Machine-learning estimates, not calculations

Q: What does ML-predicted HSE06 hybrid DFT give for Be on Zn's site next to P on In's site in InGaZnO4 (P2/m) (an ordered alloy) (remark: shallow levels aren't counted)?
A: The transition level above valence band (+2/0) is 2.82 eV.

Q: What does ML-predicted HSE06 hybrid DFT give for the P-Si pair (P_Si–Si_i) in diamond cubic Si (Fd-3m) (remark: shallow levels aren't counted)?
A: The transition level above valence band (0/-1) is 0.83 eV.

Q: What does ML-estimated HSE06 hybrid DFT give for the Na-O pair (Na_Hf–O_i) in monoclinic HfO2 (P21/c) (remark: shallow levels aren't counted)?
A: The transition level above valence band (-1/-3) is 2.03 eV.

Task: estimate the estimated HSE06 hybrid DFT result for a vacancy of Si next to interstitial Cu in 3C-SiC (F-43m) (remark: shallow levels aren't counted).
Answer: transition level above valence band (+1/0) 0.28 eV